Surrogate-model predictions

Compound	Functional	Remark	Result
antifluorite Rh$_{2}$P(111) grown on trigonal MgBe$_{2}$N$_{2}$(0001)	ML-estimated r2SCAN+rVV10	this method failed a lab check: work of separation	interface separation energy 0.97 J/m^2
Fm-3m Al(111) on I4/mmm Y2BiO2(001)	ML-estimated r2SCAN+rVV10	-	interface separation energy 2.13 J/m^2
cubic YPd$_{3}$(111) grown on trigonal PtSe$_{2}$(0001)	ML-estimated r2SCAN+rVV10	-	interface separation energy 1.52 J/m^2
NiAs-type RhTe(10$\bar{1}$1) grown on rhombohedral Sb(0001)	ML-estimated r2SCAN+rVV10	-	interface separation energy 1.23 J/m^2
tetragonal CoGa$_{3}$(100) grown on trigonal CaMg$_{2}$Sb$_{2}$(10$\bar{1}$1)	ML-estimated r2SCAN+rVV10	this method failed a lab check: work of separation	interface separation energy 1.03 J/m^2
B2 TbMg(110) grown on tetragonal Ba$_{3}$In$_{2}$O$_{6}$(001)	ML-estimated r2SCAN+rVV10	this method failed a lab check: work of separation	interface separation energy 1.98 J/m^2
cubic VN(100) grown on rhombohedral RbSmS$_{2}$(0001)	ML-estimated r2SCAN+rVV10	this method failed a lab check: work of separation	interface separation energy 0.23 J/m^2
chalcopyrite MgGeP$_{2}$(100) grown on hexagonal AlN(10$\bar{1}$0)	ML-estimated r2SCAN+rVV10	-	interface separation energy 1.68 J/m^2
orthorhombic CaNb$_{2}$O$_{4}$(010) grown on rhombohedral CaPdF$_{6}$(11$\bar{2}$0)	ML-estimated r2SCAN+rVV10	-	interface separation energy 3.22 J/m^2
Al(111) on Ti-ended Ti2SnC(0001) (211 MAX structure)	ML-estimated r2SCAN+rVV10	this method has passed no lab check, and failed one on pairs that react	work of interfacial separation per unit area 3.69 J/m^2
tetragonal VNi$_{3}$(001) grown on cubic GaN(110)	ML-estimated r2SCAN+rVV10	this method failed a lab check: work of separation	interface separation energy 3.29 J/m^2
hexagonal Zr$_{5}$Al$_{3}$C(10$\bar{1}$0) grown on cubic Fe(100)	ML-estimated r2SCAN+rVV10	-	interface separation energy 4.12 J/m^2
monoclinic NbTe$_{2}$(20$\bar{1}$) grown on fcc Co(100)	ML-estimated r2SCAN+rVV10	-	interface separation energy 1.48 J/m^2
tetragonal CrO$_{2}$(101) grown on tetragonal SrAu$_{2}$O$_{4}$(110)	ML-estimated r2SCAN+rVV10	this method failed a lab check: work of separation	interface separation energy 2.82 J/m^2
I-42d AgAlTe2(103) on P-4m2 InGaSb2(100) [zincblende (110)]	ML-estimated r2SCAN+rVV10	-	interface separation energy 0.6 J/m^2
cubic ZrB$_{12}$(100) grown on tetragonal NbAs(001)	ML-estimated r2SCAN+rVV10	-	interface separation energy 4.18 J/m^2